Estimated by a model fitted to DFT

compound & functional & remark & work of separation [J m⁻²] \\
\hline
hexagonal LaGa2(0001) on B2 TiTc(111) & ML-estimated r2SCAN+rVV10 & - & 4.38 \\
Im-3m Nb(110) on Cmcm ZrGe2(010) & ML-estimated r2SCAN+rVV10 & - & 4.47 \\
P6/mmm ZrB2(10-11) on Fm-3m Ni(100) & ML-estimated r2SCAN+rVV10 & - & 4.17 \\
hcp Lu(10-10) on C15 LuIr2(111) & ML-estimated r2SCAN+rVV10 & - & 4.83 \\
orthorhombic CaAg(001) on cubic CdS(100) & ML-estimated r2SCAN+rVV10 & this method failed a lab check: work of separation & 1.66 \\
fcc Al(110) on β-Mo2N(100) & ML-estimated r2SCAN+rVV10 & - & 2.34 \\
α-V2C(010) on hexagonal Ta5N6(0001) & ML-estimated r2SCAN+rVV10 & - & 3.23 \\
B2 TiRe(111) on cubic NaF(100) & ML-estimated r2SCAN+rVV10 & this method failed a lab check: work of separation & 0.7 \\
Fm-3m RbCl(100) on Pa-3 ZnSe2(100) & ML-estimated r2SCAN+rVV10 & - & 0.26 \\
orthorhombic CaTi2O4(010) on hexagonal Cd(0001) & ML-estimated r2SCAN+rVV10 & - & 1.29 \\
monoclinic InTaO4(110) on monoclinic ScTaO4(110) & ML-estimated r2SCAN+rVV10 & - & 2.97 \\
B-terminated ReB2(0001) covered by Nb(110) & ML-estimated r2SCAN+rVV10 & this method has passed no lab check, and failed one on pairs that react & 4.83 \\
fcc Ag(111) on orthorhombic BaH2(100) & ML-estimated r2SCAN+rVV10 & this method failed a lab check: work of separation & 1.03 \\
Fm-3m Co2FeAl(111) on P3121 BaZnO2(10-10) & ML-estimated r2SCAN+rVV10 & this method failed a lab check: work of separation & 2.05 \\
P42/mnm SnO2(100) on Pm-3m BaZrO3(100) & ML-estimated r2SCAN+rVV10 & - & 0.82 \\
Pm-3n V3Sb(110) on Cmcm Al2TiO5(010) & ML-estimated r2SCAN+rVV10 & this method failed a lab check: work of separation & 2.24 \\
orthorhombic SiSe2(110) on tetragonal ZnSnAs2(100) & ML-estimated r2SCAN+rVV10 & - & 0.24 \\
cubic SrTe(100) on rhombohedral GaBO3(10-11) & ML-estimated r2SCAN+rVV10 & - & 1.05 \\
P6/mmm YCu5(0001) on Cmcm CsCuO(010) & ML-estimated r2SCAN+rVV10 & this method failed a lab check: work of separation & 0.47 \\
tetragonal Nb3Si2(110) on tetragonal W5Si3(110) & ML-estimated r2SCAN+rVV10 & - & 4.74 \\
Ni(111) on Ta3N5(110) (pseudobrookite structure) & ML-estimated r2SCAN+rVV10 & this method failed its lab check & 2.25 \\
rhombohedral PdCoO2(0001) on B2 TbMg(100) & ML-estimated r2SCAN+rVV10 & - & 5.78 \\
hexagonal Co(10-11) on orthorhombic KAuO2(011) & ML-estimated r2SCAN+rVV10 & this method failed a lab check: work of separation & 1.74 \\
B2 VTc(100) on monoclinic ZrO2(11-1) & ML-estimated r2SCAN+rVV10 & this method failed a lab check: work of separation & 2.78 \\